These calculated values have been blurred a little, so none is exact

o-HfO2 [Pca21], Y replacing a Hf atom paired with a missing O atom | approximate HSE06 | location of ε(+2/+1) above the valence band edge: -0.09 eV
2H-AlN, Ca atom occupying an Al site next to a Mg_Al substitution | approximate HSE06 | -1/-2 thermodynamic level (from VBM): 2.16 eV
h-BN [P63/mmc], B_N-O_N complex | approximate HSE06 | 0/-1 charge-state transition energy above the VBM: 4.08 eV
c-BAs, interstitial hydrogen | approximate HSE06 | E(0/-1) − E_VBM: 0.67 eV
HfZrO4 [Pc], Al_Zr substitutional defect directly beside W occupying one Hf site, an ordered alloy | approximate HSE06 | transition level above valence band (-1/-2): 4.93 eV
θ-Al2O3, N_O-V_Al complex | approximate HSE06 (remark: N_O–v_Al(-3) may not be converged; N_O–v_Al(-4) may not be converged; N_O–v_Al can rearrange into a lower defect) | -3/-4 level, VBM-referenced: 3.88 eV
4H-SiC, 1NN complex of C substituting for Si with substitutional Mg on the Si site | approximate HSE06 | 0/-1 level, VBM-referenced: 0.73 eV
hafnon (HfSiO4), P substituting for Si directly beside Y on the Hf sublattice | approximate HSE06 | 0/-2 level relative to the VBM: 5.86 eV
alpha-quartz SiO2 [P3221], C replacing an O atom beside Al in place of one Si atom | approximate HSE06 (remark: Al_Si–C_O(+3) may not be converged) | +3/+1 level, VBM-referenced: 2.22 eV
monoclinic ZrO2, substitutional Ge on the Zr site as a nearest neighbour of substitutional Sc on the Zr site | approximate HSE06 (remark: the host may rearrange around Ge_Zr–Sc_Zr(+1)) | thermodynamic +1/0 level above the valence band: 0.21 eV